{"formula": "Rh5NiSi2", "sg": "P-1", "xc": "ML-r2SCAN", "sound velocity v_T (shear mode) [km s⁻¹]": 3.07}
{"formula": "YCoMnO5", "sg": "C2/c", "xc": "ML-HSE06+D3", "net magnetization [μB/atom]": 0.001}
{"formula": "Sn4Se9", "sg": "C2/m", "xc": "ML-r2SCAN+rVV10", "crystal density [g/cm³]": 5.56}
{"formula": "Y3C2O", "sg": "P-3m1", "xc": "ML-r2SCAN", "atomic volume [Å^3/atom]": 15.6}
{"formula": "MgCdS2", "sg": "I-42d", "xc": "ML-r2SCAN+rVV10 and r2SCAN", "electron polaron coupling constant α": 0.77}
{"formula": "Ni4Pd11ZnSb2", "sg": "P4/mmm", "xc": "ML-r2SCAN", "absolute DOS spin polarization at E_F [%]": 25.3}
{"formula": "BeGa2SiN4", "sg": "Pna21", "xc": "ML-r2SCAN", "atomic volume [Å^3/atom]": 9.78}
{"formula": "AlRhO3", "sg": "R-3", "xc": "ML-r2SCAN", "r²SCAN energy gap without spin-orbit interaction [eV]": 2.00}
{"formula": "EuI2", "sg": "P4/n", "xc": "ML-r2SCAN+rVV10", "splitting between the lowest CB and the next like-spin CB [eV]": 0.09}
{"formula": "K2TiSi3O9", "sg": "P63/m", "xc": "ML-HSE06", "estimated direct gap E_g^dir [eV]": 5.21}
{"formula": "BaCuAl3Si3O12", "sg": "P-3", "xc": "ML-r2SCAN", "net magnetization [μB/atom]": 0.000}
{"formula": "TlBa2O4", "sg": "I4/mmm", "xc": "ML-r2SCAN", "E_coh with spin-orbit coupling [eV per atom]": 4.37}